Estimated by a model fitted to DFT

When Pnma CaTiO3(100) on Pm-3m SrTiO3(110) is calculated with estimated r²SCAN+rVV10, the work of separation per unit area is 2.8 J/m^2.
We ran estimated r²SCAN+rVV10 on Be(0001)/PdGa(100) and found that its work of separation per unit area is 2.4 J/m^2.
When MgTa2O6(100)/cubic GaN(110) is calculated with estimated r²SCAN+rVV10, the work of separation per unit area is 3.3 J/m^2.
When Nb6C5(021)/PrHg(111) is calculated with estimated r²SCAN+rVV10, the work of separation per unit area is 2.8 J/m^2.
We ran estimated r²SCAN+rVV10 on CuS2(110)/Nb4AlC3(0001) and found that its work of separation per unit area is 4.3 J/m^2.
We ran estimated r²SCAN+rVV10 on I-4 Ni3P(110) on I4/mmm In(001) and found that its work of separation per unit area is 1.9 J/m^2.
We ran estimated r²SCAN+rVV10 on I4/mmm NbPd3(001) on Fd-3m LuRh2(100) and found that its work of separation per unit area is 4.5 J/m^2.
We ran estimated r²SCAN+rVV10 on cubic HfO2(110)/CaHBr(001) and found that its work of separation per unit area is 0.3 J/m^2.
We ran estimated r²SCAN+rVV10 on BaS3(100)/CaGa2As2(11-20) and found that its work of separation per unit area is 0.9 J/m^2.
When P4/nmm TaMoN(001) on Fmmm Cs2P3(001) is calculated with estimated r²SCAN+rVV10 (remark: this method failed a lab check: work of separation), the work of separation per unit area is 0.3 J/m^2.
When Fm-3m ScB12(100) on P42/nmc HfO2(001) is calculated with estimated r²SCAN+rVV10 (remark: this method failed a lab check: work of separation), the work of separation per unit area is 2.2 J/m^2.
We ran estimated r²SCAN+rVV10 on P63/mmc MnTe(0001) on P-3m1 MgI2(0001) and found that its work of separation per unit area is 0.2 J/m^2.